All values below are estimates from a machine-learned model of what the named method would give, not calculations or measurements. Some random noise has been added.

The short answer is that the estimated HSE pair binding energy (neutral pair from neutral constituents, > 0 is attractive) for a vacancy of O next to interstitial Ti in tetragonal SrTiO3 (I4/mcm) is about 0.6 eV.
Note on Pt on In's site next to interstitial O in InGaZnO4 (P2/m, an ordered alloy): pairing energy for neutral pair from neutral constituents (isolated defects minus complex) with estimated HSE is -0.4 eV.
What does estimated HSE give for the E_b for neutral defects (positive means attraction) of a Ru interstitial defect complexed with Te incorporated on the Sb sublattice in zinc-blende GaSb? 0.31 eV.
With the estimated HSE functional, the E_bind (neutral defects, energy released on pairing) for the complex formed by Bi replacing O and Ag in an interstitial position in cubic Y2O3 (#206) works out to about 3.3 eV.
In the estimated HSE description of a ruthenium–boron defect pair (Ru_Ti–Bᵢ) in rutile TiO₂, the binding energy (positive if they attract) (between neutral defects) is 3.4 eV.
This section concerns As on the O site complexed with Li on the Be site (AsO–LiBe) in wurtzite beryllium monoxide, whose complex binding energy (neutral pair from neutral constituents, > 0 is attractive) in estimated HSE is 2.14 eV.
Result for a nearest-neighbor Zn_Si–Mo_i pair in sinoite (disilicon dinitride oxide), estimated HSE level, binding energy (positive if they attract) (between neutral defects): 5.64 eV.
System: Br on As's site next to Y on In's site in CuAu-type InGaAs2 (an ordered alloy); functional: estimated HSE; pair binding energy (energy released on pairing) for neutral pair from neutral constituents: about 0.9 eV.
The estimated HSE number for the E_b for neutral pair from neutral constituents (> 0 is attractive) of Cl on Sb's site next to interstitial Pt in zinc-blende GaSb (F-43m) is 1.4 eV.
